## orthorhombic Sb2O2S(011) slab (space group Pnma)
ML-RPBE results
adsorption energy of CO by RPBE: -0.04 eV